# Properties predicted by machine learning for materials that may not exist

compound	theory	remark	work of separation [J/m²]
Hf2Si(101) on top of InSb(110)	ML-r²SCAN+rVV10	this method failed a lab check	1.8
CaGeN2(001) on top of Cu2ZnSnS4(100)	ML-r²SCAN+rVV10	this method failed a lab check	2.1
Ca4Sb2O(001) on top of ZnGeAs2(110)	ML-r²SCAN+rVV10	this method failed a lab check	0.5
NiF2(101) on top of CaAl4O7(100)	ML-r²SCAN+rVV10	this method failed a lab check	1.2